Approximate values from a learned model for materials that may not exist.

When a-B₈Mo₁₁Ni₈₁ is calculated with ML-r2SCAN (remark: a learned potential made the glass; the modulus is about 15% above a fully relaxed glass's), the Young's modulus is 133 GPa. When a-Co₆₃Hf₂₃Ta₁₄ is calculated with ML-r2SCAN (remark: a learned potential made the glass; the modulus is about 15% above a fully relaxed glass's), the Young's modulus is 139 GPa. When amorphous Cr79Hf21 oxide is calculated with ML-r2SCAN+rVV10 (remark: a learned potential made the glass), the Young's modulus is 52.8 GPa. When a-B₁₄Fe₇₀Ti₁₆ is calculated with ML-r2SCAN (remark: a learned potential made the glass; the modulus is about 15% above a fully relaxed glass's), the Young's modulus is 147 GPa.